Approximate values from a learned model for possibly hypothetical materials (not calculations):

| Compound | Method | Remark | Result |
|---|---|---|---|
| junction between In₀.₅Ga₀.₅As₀.₀₆₂₅Sb₀.₉₃₇₅ and In₀.₁₂₅Ga₀.₈₇₅As₀.₈₁₂₅P₀.₁₈₇₅, strained to InP (110) | ML-HSE06 + SOC | this method failed a lab check | VBO (In₀.₅Ga₀.₅As₀.₀₆₂₅Sb₀.₉₃₇₅ relative to In₀.₁₂₅Ga₀.₈₇₅As₀.₈₁₂₅P₀.₁₈₇₅) 0.97 eV |
| junction between In₀.₁₈₇₅Al₀.₁₂₅Ga₀.₆₈₇₅As and In₀.₃₁₂₅Al₀.₆₈₇₅As, strained to GaP₀.₃₁₂₅Sb₀.₆₈₇₅ (001) | ML-HSE06 + SOC | this method failed a lab check | VBO (In₀.₁₈₇₅Al₀.₁₂₅Ga₀.₆₈₇₅As relative to In₀.₃₁₂₅Al₀.₆₈₇₅As) 0.34 eV |
| junction between AlSb and In₀.₀₆₂₅Al₀.₉₃₇₅As₀.₄₃₇₅Sb₀.₅₆₂₅, strained to GaSb (001) | ML-HSE06 + SOC | this method failed a lab check | VBO (AlSb relative to In₀.₀₆₂₅Al₀.₉₃₇₅As₀.₄₃₇₅Sb₀.₅₆₂₅) 0.15 eV |
| junction between Hg₀.₆₂₅Zn₀.₃₇₅S₀.₁₈₇₅Se₀.₈₁₂₅ and Al₀.₉₃₇₅Ga₀.₀₆₂₅As₀.₀₆₂₅Sb₀.₉₃₇₅, strained to GaAs₀.₀₆₂₅Sb₀.₉₃₇₅ (001) | ML-HSE06 + SOC | this method failed a lab check | VBO (Hg₀.₆₂₅Zn₀.₃₇₅S₀.₁₈₇₅Se₀.₈₁₂₅ relative to Al₀.₉₃₇₅Ga₀.₀₆₂₅As₀.₀₆₂₅Sb₀.₉₃₇₅) -0.58 eV |
| junction between Si₀.₈₄₃₇₅Ge₀.₀₉₃₇₅Sn₀.₀₆₂₅ and Si₀.₈₁₂₅Ge₀.₁₈₇₅, strained to Si (001) | ML-HSE06 + SOC | this method failed a lab check | VBO (Si₀.₈₄₃₇₅Ge₀.₀₉₃₇₅Sn₀.₀₆₂₅ relative to Si₀.₈₁₂₅Ge₀.₁₈₇₅) 0.16 eV |
| junction between In₀.₆₈₇₅Ga₀.₃₁₂₅As and In₀.₃₁₂₅Ga₀.₆₈₇₅As₀.₂₅Sb₀.₇₅, strained to AlAs (001) | ML-HSE06 + SOC | this method failed a lab check | VBO (In₀.₆₈₇₅Ga₀.₃₁₂₅As relative to In₀.₃₁₂₅Ga₀.₆₈₇₅As₀.₂₅Sb₀.₇₅) -0.78 eV |
| ZnS0.875Se0.125/ZnS0.9375Te0.0625 on Zn0.4375Mg0.5625S(110) | ML-HSE06 + SOC | this method failed a lab check | VBO (ZnS₀.₈₇₅Se₀.₁₂₅ relative to ZnS₀.₉₃₇₅Te₀.₀₆₂₅) -0.25 eV |
| junction between In₀.₆₈₇₅Ga₀.₃₁₂₅As₀.₅₆₂₅P₀.₄₃₇₅ and ZnS₀.₁₂₅Se₀.₈₇₅, strained to AlP (001) | ML-HSE06 + SOC | this method failed a lab check | VBO (In₀.₆₈₇₅Ga₀.₃₁₂₅As₀.₅₆₂₅P₀.₄₃₇₅ relative to ZnS₀.₁₂₅Se₀.₈₇₅) 1.00 eV |